Machine-learning estimates, not calculations

Compound, System, Method, Remark, Result
monoclinic HfO2, Li_i-Ni_i complex, ML-estimated HSE06, shallow levels aren't counted, +1/0 transition level relative to the CBM (downward) 0.68 eV
SnO, "Cr on interstitial sites in the +3 charge state, tetragonal", estimated HSE06, -, energy barrier for diffusion (excluding formation) 1.01 eV